monoclinic As3 Au1 Sn2 in Cc, no. 9 by ML-r2SCAN+rVV10 -> bulk modulus 61 GPa